At the ML-r2SCAN+rVV10 level, the (010) surface of tetraphosphorus heptoxide (P<sub>4</sub>O<sub>7</sub>) in P2<sub>1</sub>/c shows an ionization energy of 6.88 eV.
At the ML-DFT (r2SCAN) level, BiCuPd<sub>4</sub> in C2/m shows a predicted band gap of 0.00 eV.
At the ML-r2SCAN+rVV10 level, bct In(110) grown on orthorhombic TiSi(210), coincidence cell 2 (remark: this method failed a lab check) shows a work of separation of 1.48 J/m².
According to ML-r2SCAN+rVV10, ML MoSe<sub>2</sub>/CoSi<sub>2</sub>(110) has a unrelaxed work of separation of 0.66 J/m².
At the ML-DFT (r2SCAN) level, CdPbRb<sub>2</sub>F<sub>6</sub> in Fm-3m shows an electronic permittivity of 2.51.
According to ML-r2SCAN+rVV10 with HSE06 band edges, monolayer GaSe on Ta(100) (remark: this method failed a lab check) has an electron barrier of 1.78 eV.
According to ML-r2SCAN+rVV10, D03 LaMg<sub>3</sub>(110) grown on orthorhombic CuSbS<sub>2</sub>(001) (remark: this method failed a lab check) has a work of separation of 2.06 J/m².
At the ML-RPBE level, the (001) surface of PtRh<sub>2</sub>Mg<sub>5</sub> in Immm shows an adsorption energy of H by RPBE of -0.34 eV.
At the ML-r2SCAN+rVV10 with HSE06 band edges level, Immm Sr2PdO3(001) on R-3m RbHoS2(10-14) (remark: 4f levels left out) shows a valence offset (film less substrate) of -0.22 eV.
At the ML-DFT (r2SCAN) level, IrZrHf<sub>2</sub>Ca<sub>7</sub>O<sub>16</sub> in P-31c shows a predicted band gap of 1.13 eV.
At the ML-DFT (r2SCAN) level, a PtY/Al<sub>2</sub>O<sub>3</sub> gate stack (remark: a learned potential made the glass; this method failed a lab check) shows an effective work function of 3.52 eV.
According to ML-r2SCAN with HSE06 band edges, VP on GaN(10-10) (remark: this method failed a lab check) has an electron barrier of 0.84 eV.